ML estimates for materials that may not exist (not simulated directly).

AlHg$_{9}$SI$_{7}$ (#2) by ML-r2SCAN -> formation energy -0.34 eV per atom
NpFeB$_{6}$Ir (#166) by ML-r2SCAN -> formation energy -0.44 eV per atom
Y$_{6}$Ni$_{2}$In (#71) by ML-r2SCAN -> formation energy -0.34 eV per atom
La$_{6}$NpO$_{12}$ (#148) by ML-r2SCAN -> formation energy -3.70 eV per atom
PuTi$_{2}$Zn$_{3}$Ga$_{9}$ (#44) by ML-r2SCAN -> formation energy -0.31 eV per atom
YMgGa$_{2}$ (#123) by ML-r2SCAN -> formation energy -0.50 eV per atom
Na2Cu3(SeO3)4 (C2) by ML-r²SCAN+U -> formation energy -1.09 eV per atom
Y$_{4}$IrCd (#216) by ML-r2SCAN -> formation energy -0.56 eV per atom